Estimated by a model fitted to DFT

Within ML-predicted DFT-HSE06, a pair made of N-site Ga and N-site O in beta-silicon nitride (remark: shallow levels aren't counted) is found to have a transition level above valence band (+2/+1) of 1.16 eV.
Within estimated DFT-HSE06, Li on Al's site next to P on N's site in wurtzite AlN (P63mc) (remark: shallow levels aren't counted) is found to have a transition level above valence band (+2/0) of 1.69 eV.
Within ML-estimated DFT-HSE06, a pair made of B-site Sr and a vacancy on the B sublattice in BN (boron nitride) (F-43m) (remark: shallow levels aren't counted) is found to have a transition level above valence band (0/-1) of 2.09 eV.
A pair made of Hf-site Sr and Hf-site Ti in ordered Hf0.5Zr0.5O2 (Pc) (alloy with ordered site occupancy) was studied in ML-estimated DFT-HSE06 (remark: shallow levels aren't counted), where its transition level above valence band (-2/-3) equals 4.21 eV.
A pair made of Si-site Ga and Si-site Y in quartz (silica) (P3221) was studied in estimated DFT-HSE06 (remark: shallow levels aren't counted), where its transition level above valence band (0/-1) equals 1.96 eV.
A pair made of an interstitial Cr atom and an interstitial vanadium atom in sapphire (alumina) was studied in surrogate DFT-HSE06 (remark: shallow levels aren't counted), where its transition level above valence band (0/-1) equals 7.18 eV.
Within estimated DFT-HSE06, Cd on Zr's site next to Mo on Zr's site in monoclinic ZrO2 (P21/c) (remark: shallow levels aren't counted) is found to have a transition level above valence band (0/-1) of 3.18 eV.
Within estimated DFT-HSE06, a pair made of Ga-site Zn and an interstitial Cr atom in wurtzite gallium nitride (remark: shallow levels aren't counted) is found to have a transition level above valence band (+2/+1) of 1.16 eV.
Within ML-predicted DFT-HSE06, interstitial Cr next to interstitial Li in monoclinic HfO2 (P21/c) (remark: shallow levels aren't counted) is found to have a transition level above valence band (+3/+2) of 2.65 eV.
A pair made of O-site C and an interstitial Cr atom in monoclinic gallium oxide was studied in ML-DFT-HSE06 (remark: shallow levels aren't counted), where its transition level above valence band (+4/+2) equals 1.68 eV.
Within ML-predicted DFT-HSE06, a pair made of a N-on-O antisite defect and Si-site Ti in sinoite (disilicon dinitride oxide) (remark: shallow levels aren't counted) is found to have a transition level above valence band (-1/-2) of 5.59 eV.
A pair made of La-site P and an O self-interstitial in A-type lanthanum oxide was studied in estimated DFT-HSE06 (remark: shallow levels aren't counted), where its transition level above valence band (0/-2) equals 4.02 eV.
Within ML-predicted DFT-HSE06, a pair made of Ge-site P and an interstitial Cu atom in α-quartz germanium dioxide (P3121) (remark: shallow levels aren't counted) is found to have a transition level above valence band (+2/0) of 3.5 eV.
Within surrogate DFT-HSE06, a pair made of an interstitial Cu atom and an interstitial Cu atom in diamond cubic silicon (remark: shallow levels aren't counted) is found to have a transition level above valence band (+1/0) of 0.67 eV.
Within ML-estimated DFT-HSE06, a pair made of Be-site Hf and Be-site Re in wurtzite beryllium oxide (P63mc) (remark: shallow levels aren't counted) is found to have a transition level above valence band (+3/+2) of 4.45 eV.
Within ML-predicted DFT-HSE06, S on Si's site next to S on Si's site in 3C-SiC (F-43m) (remark: shallow levels aren't counted) is found to have a transition level above valence band (+1/0) of 2.14 eV.
A pair made of Ti-site Ga and O-site N in rutile (titanium dioxide) was studied in ML-predicted DFT-HSE06 (remark: shallow levels aren't counted), where its transition level above valence band (+4/+3) equals 1.59 eV.
Within surrogate DFT-HSE06, a pair made of Sc-site Fe and O-site N in cubic scandium oxide (Ia-3) (remark: shallow levels aren't counted) is found to have a transition level above valence band (0/-1) of 2.44 eV.
Within ML-DFT-HSE06, a pair made of O-site C and Sn-site Mg in rutile tin dioxide (P42/mnm) (remark: shallow levels aren't counted) is found to have a transition level above valence band (+2/0) of 2.5 eV.